Machine-learning estimates, not calculations

estimated r2SCAN+rVV10 predicts that AgScO₂(0001) on top of KLaS₂(0001) has a W_sep of 1.67 J m⁻².
estimated r2SCAN+rVV10 gives AuZn(110) on top of RuO₂(110) a W_sep of 1.82 J m⁻².
estimated r2SCAN+rVV10 predicts that P42/mnm TaO2(100) on I4/mmm HfH2(101) has a W_sep of 1.6 J m⁻².
estimated r2SCAN+rVV10 gives P63/mmc ZrNi3(0001) on Pnma BaI2(001) (remark: this method failed a lab check: work of separation) a W_sep of 0.91 J m⁻².